Rough figures, taken from calculations and perturbed at random

approximate HSE06 hybrid DFT predicts that the Nb(Hf)–Sc(Hf) center in monoclinic hafnium oxide has a transition level above valence band (+1/0) of 0.09 eV.